Estimated by a model fitted to DFT

Within ML-predicted r2SCAN+rVV10, P63/mmc Mg(0001) on I4/mcm TiSb2(112) is found to have a work of separation (WoS) of 1.4 J m⁻².

Within ML-predicted r2SCAN+rVV10, the IrGe (011) [Pnma]/Fe2B (001) [I4/mcm] interface is found to have a work of separation (WoS) of 3.3 J m⁻².

the YIr2 (111) [Fd-3m]/BiOCl (001) [P4/nmm] interface was studied in ML-predicted r2SCAN+rVV10 (remark: this method failed a lab check: work of separation), where its work of separation (WoS) equals 1.3 J m⁻².

the SiC (110) [F-43m]/Ba2MgWO6 (110) [Fm-3m] interface was studied in ML-predicted r2SCAN+rVV10, where its work of separation (WoS) equals 1.6 J m⁻².

the Na (110) [Im-3m]/WB2 (10-12) [P6_3/mmc] interface was studied in ML-predicted r2SCAN+rVV10, where its work of separation (WoS) equals 1.5 J m⁻².

Within ML-predicted r2SCAN+rVV10, the WB2 (0001) [P6_3/mmc]/W2C (010) [Pbcn] interface is found to have a work of separation (WoS) of 5.9 J m⁻².

Im-3m W(100) on I-42d CuPN2(110) was studied in ML-predicted r2SCAN+rVV10 (remark: this method failed a lab check: work of separation), where its work of separation (WoS) equals 4.2 J m⁻².

the Ni5Ge3 (110) [C2]/Ag2ZnSiO4 (010) [Pc] interface was studied in ML-predicted r2SCAN+rVV10 (remark: this method failed a lab check: work of separation), where its work of separation (WoS) equals 1.8 J m⁻².

the InTe (111) [Fm-3m]/Bi4Te3 (10-14) [R-3m] interface was studied in ML-predicted r2SCAN+rVV10 (remark: this method failed a lab check: work of separation), where its work of separation (WoS) equals 0.8 J m⁻².

Within ML-predicted r2SCAN+rVV10, the Ti2GaC (0001) [P6_3/mmc]/V (100) [Im-3m] interface is found to have a work of separation (WoS) of 3.9 J m⁻².

the PdGa (100) [P2_13]/NiSi (001) [Pnma] interface was studied in ML-predicted r2SCAN+rVV10, where its work of separation (WoS) equals 2.8 J m⁻².

Within ML-predicted r2SCAN+rVV10, the TaO2 (101) [P4_2/mnm]/ScAlN2 (100) [Pmc2_1] [wurtzite (11-20)] interface (remark: this method failed a lab check: work of separation) is found to have a work of separation (WoS) of 2.8 J m⁻².

Within ML-predicted r2SCAN+rVV10, the MgF2 (110) [P4_2/mnm]/Te (10-10) [P3_121] interface is found to have a work of separation (WoS) of 0.2 J m⁻².

Within ML-predicted r2SCAN+rVV10, the CuAl2 (101) [I4/mcm]/TaP (101) [I4_1md] interface is found to have a work of separation (WoS) of 2.6 J m⁻².

Within ML-predicted r2SCAN+rVV10, P63/mmc Ru(10-10) on R-3m LiRhO2(10-14) (remark: this method failed a lab check: work of separation) is found to have a work of separation (WoS) of 2.8 J m⁻².

Within ML-predicted r2SCAN+rVV10, the LaSe (100) [Fm-3m]/SiO2 (001) [P4_12_12] interface (remark: this method failed a lab check: work of separation) is found to have a work of separation (WoS) of 1.9 J m⁻².